Machine-learning estimates, not calculations

With ML-estimated r2SCAN+rVV10, we obtain for P63/mmc RhTe(10-10) on P21/m TaSe3(001) a W_sep of 0.4 J/m^2.

Calculations on AlB2-type YSi2(10-10) on top of tetragonal ZrAl3(001) with ML-estimated r2SCAN+rVV10 yield a W_sep of 3 J/m^2.

With ML-estimated r2SCAN+rVV10, we obtain for Fm-3m YH2(110) on Im-3m K(100) a W_sep of 0.6 J/m^2.

Calculations on the Tl(0001)/BaF2(111) interface with ML-estimated r2SCAN+rVV10 (remark: this method failed a lab check: a work of adhesion's change between two substrates) yield a W_sep of 0.4 J/m^2.

With ML-estimated r2SCAN+rVV10, we obtain for tetragonal CuAu(110) on top of cubic ZnSe(111)A (remark: this method failed a lab check: work of separation) a W_sep of 1.2 J/m^2.

With ML-estimated r2SCAN+rVV10, we obtain for hexagonal MgB2(10-10) on top of zircon-type HfSiO4(110) (remark: this method failed a lab check: work of separation) a W_sep of 1.8 J/m^2.

With ML-estimated r2SCAN+rVV10, we obtain for I4/mmm WSi2(001) on Pnma NiSi(011) a W_sep of 3.3 J/m^2.

Calculations on Td-WTe2(001) on top of perovskite Ti3AlC(100) with ML-estimated r2SCAN+rVV10 yield a W_sep of 1 J/m^2.

Calculations on fcc Au(100) on top of orthorhombic Ag2SO4(001) with ML-estimated r2SCAN+rVV10 (remark: this method failed a lab check: work of separation) yield a W_sep of 1.1 J/m^2.

With ML-estimated r2SCAN+rVV10, we obtain for tetragonal WSi2(001) on top of rock-salt LiI(100) (remark: this method failed a lab check: work of separation) a W_sep of 0.3 J/m^2.

Calculations on hexagonal Re(10-11) on top of rutile RuO2(100) with ML-estimated r2SCAN+rVV10 yield a W_sep of 4 J/m^2.

With ML-estimated r2SCAN+rVV10, we obtain for bcc Cr(100) on top of cubic FeRh(100) a W_sep of 5.4 J/m^2.

Calculations on hexagonal AuSn(10-11) on top of PbFCl-type BaHBr(001) with ML-estimated r2SCAN+rVV10 (remark: this method failed a lab check: work of separation) yield a W_sep of 0.4 J/m^2.

Calculations on cubic SrPd2(110) on top of orthorhombic CsPbBr3(010) with ML-estimated r2SCAN+rVV10 (remark: this method failed a lab check: work of separation) yield a W_sep of 1.1 J/m^2.

With ML-estimated r2SCAN+rVV10, we obtain for hexagonal NbSe2(0001) on top of orthorhombic SrSn(010) a W_sep of 1.2 J/m^2.

With ML-estimated r2SCAN+rVV10, we obtain for cubic SrMg(110) on top of monoclinic Ba2ZnO3(001) (remark: this method failed a lab check: work of separation) a W_sep of 0.8 J/m^2.

Calculations on Pnma SrIn2O4(100) on Cmcm BaPdS2(110) with ML-estimated r2SCAN+rVV10 yield a W_sep of 1.2 J/m^2.

With ML-estimated r2SCAN+rVV10, we obtain for P4/mbm Mo3B2(110) on P4/mbm Ta3B2(110) a W_sep of 7.8 J/m^2.

Calculations on the CuZn(110)/Al-terminated LiAlO2(101) interface with ML-estimated r2SCAN+rVV10 (remark: this method failed a lab check: a work of adhesion's change between two substrates) yield a W_sep of 1.3 J/m^2.

Calculations on Pa-3 SrN2O6(110) on Pnma CaSnO3(100) with ML-estimated r2SCAN+rVV10 yield a W_sep of 0.9 J/m^2.

Calculations on tetragonal Bi2O2Se(103) on top of tetragonal KrF2(112) with ML-estimated r2SCAN+rVV10 yield a W_sep of 1.4 J/m^2.

Calculations on hexagonal Be(0001) on top of tetragonal SrS2(001) with ML-estimated r2SCAN+rVV10 (remark: this method failed a lab check: work of separation) yield a W_sep of 2 J/m^2.

With ML-estimated r2SCAN+rVV10, we obtain for trigonal PtSe2(0001) on top of hexagonal MoS2(0001) (remark: this method failed a lab check: work of separation) a W_sep of 0.3 J/m^2.

Calculations on Fm-3m YSe(100) on I4/mcm CoSn2(101) with ML-estimated r2SCAN+rVV10 yield a W_sep of 1.4 J/m^2.